A machine-learned model estimated all of the following values to approximate the stated functional; they are not calculations or measurements. Some random noise has been added.

[estimated HSE06] The pair binding energy for substitutional Co and an interstitial Mo atom side by side in germanium (remark: all defects neutral) is 2.4 eV.
According to estimated HSE06, the defect-pair binding energy for one Pd atom in an interstitial position and the Sb-on-Si substitution on neighbouring sites in Si (Fd-3m) (remark: all defects neutral) equals 0.2 eV.
For the Pb(111)/MoSi2(001) (molybdenum disilicide structure) boundary decorated with an amount of F equivalent to 1.56 ML (remark: not checked against measurements), we find the estimated r2SCAN interfacial work of separation to be about 0.2 J/m².
Note on a complex of the C-on-S substitution and one Ta atom in place of a host W atom at nearest-neighbour separation in monolayer WS2: pair binding energy (neutral charge states, negative if unbound) with estimated HSE06 is 1.0 eV.
We report the estimated HSE06 pair binding energy (neutral charge states, negative if unbound) for a single Se atom replacing As directly beside a single Ti interstitial in BAs as 0.40 eV.
Based on estimated r2SCAN, the relaxed separation work (lower of the values for leaving the impurity on the film or on the substrate) for a film of Cd(0001) on V-ended aluminium diboride-type VB2(0001) with Zr impurities at 5.6e14 cm⁻² at the interface (remark: not checked against measurements) is estimated at 2.3 J/m².
This section concerns Zn substituting for N and the V_O defect on neighbouring sites in orthorhombic Si2N2O (remark: all defects neutral), whose pair binding energy in estimated HSE06 is 2.60 eV.
Evaluating the bulk-to-interface transfer energy (dopant energy at the best interface site minus that in the semiconductor) for an interstitial Ni atom at the Si(001) face beneath a layer of amorphous In0.8Nb0.2O1.7 (remark: an idealized interface; a learned potential made the glass) with estimated r2SCAN gives -1.1 eV.
As for bulk 2H-WS2 with substitutional Y on the W site sitting right next to Ca substituting for W (remark: all defects neutral), the defect-pair binding energy with estimated HSE06 comes out at 0.32 eV.
Note on TaN (rock salt) on Si(111) with the H interstitial at the interface (remark: an idealized interface): interfacial segregation energy with estimated r2SCAN is -1.6 eV.
Checked the estimated HSE06 pair dissociation energy (energy needed to split the neutral pair into isolated neutral defects) for a complex of interstitial Mo and interstitial Li at nearest-neighbour separation in SnO (P4/nmm) and got about 0.68 eV.
For reference, the estimated r2SCAN+rVV10 work of separation for the CoAl(110)/ε-TaN-type TaN(11-20) interface after the addition of 7.7e14 O atoms per square centimetre (remark: this method has passed no lab check, and failed one on pairs that react) is about 1.28 J/m².
Evaluating the complex binding energy (sum of the two neutral formation energies minus that of the neutral pair) for Sn on the In sublattice directly beside one W atom in an interstitial position in InP with estimated HSE06 gives -0.5 eV.
In the case of a single Cr atom replacing In and substitutional Te on the P site on neighbouring sites in InP (F-43m), the binding energy (neutral pair relative to its separate neutral parts, positive if bound) from estimated HSE06 is 0.33 eV.
Density functional theory with estimated HSE06 puts the pairing energy (isolated neutral defects minus neutral pair, positive if bound) for Mo on a host lattice site as a nearest neighbour of Pt on the C sublattice in C at 0.9 eV.
Note that the estimated HSE06 pairwise binding energy for the 1NN complex of a single Y atom replacing Ge with a single La atom replacing Ge in germanium (remark: all defects neutral) is 2.2 eV.
